# Machine-learning estimates

Task: estimate the ML-r²SCAN result for Ra2LaNbO6 (R3).
Answer: energy of formation -3.2 eV/atom

Q: What does ML-r²SCAN+rVV10 with HSE06 band edges give for the interface between nickel(111) and β-NaFeO2-structured lithium gallate (100)?
A: The electron barrier is 1.8 eV.

Task: estimate the ML-HSE06 result for As substituting for Te in tetragonal AgTe2Y (No. 113) (remark: further charges may be stable).
Answer: transition level above valence band (+1/0) 0.0 eV

Task: estimate the ML-r²SCAN with HSE06 band edges result for N substituting for O in orthorhombic ILaO9V2 (No. 57) (remark: further charges may be stable).
Answer: transition level above valence band (+1/0) 1.6 eV

Q: What does ML-r²SCAN+rVV10 give for Sr3V4Zn5Co6Ir6 (I4/mmm)?
A: The energy of formation is -0.3 eV/atom.

Q: What does ML-DD-r²SCANH with spin-orbit coupling give for triclinic As2OS3Sb2Se2 (No. 2)?
A: The predicted band gap is 2.1 eV.

Task: estimate the ML-r²SCAN with HSE06 band edges result for As substituting for Se in trigonal AgAl2NaSe4 (No. 156) (under the most favorable growth conditions for the defect) (remark: further charges may be stable).
Answer: formation energy with Fermi level in mid gap 0.6 eV

Q: What does ML-r²SCAN with HSE06 band edges give for Pt substituting for Ca in orthorhombic CaO3Zn2 (No. 44) (remark: further charges may be stable)?
A: The transition level above valence band (+1/0) is 1.5 eV.

Task: estimate the ML-r²SCAN+U result for monoclinic Lu4O21Si6Y2 (No. 12).
Answer: energy of formation -3.6 eV/atom

Task: estimate the ML-r²SCAN+rVV10 result for hafnium silicon aluminum oxide glass (Hf0.57Si0.37Al0.06O1.97) (remark: a learned potential made the glass).
Answer: density 6.3 g/cm³

Task: estimate the ML-r²SCAN result for a-ZrO2 covered by CoZr (remark: a learned potential made the glass; this method failed a lab check).
Answer: effective work function 3.7 eV

Q: What does ML-SCAN give for tetragonal Ba2Ca2OSb2 (No. 139)?
A: The predicted band gap is 0.7 eV.